# Approximate values from a learned model for real and hypothetical materials (not simulated directly)

We ran ML-r²SCAN+rVV10 on Pd2O5Se (space group No. 64) and found that its predicted E_gap is 0.04 eV.

When amorphous Si84Y16 oxynitride with 26% N is calculated with an ML model of a learned potential, the mass density is 2.96 g cm⁻³.